Properties predicted by machine learning:

ML-HSE06 predicts that tetragonal Gd1 Hf1 O6 W1 (space group P4<sub>2</sub>nm, No. 102) has an estimated band gap of 1.95 eV.
ML-HSE06 predicts that an As dopant on a Te site in monoclinic Te2 Y1 (space group P2<sub>1</sub>/c, No. 14) (remark: further charges may be stable) has a transition level above valence band (0/-1) of 0.00 eV.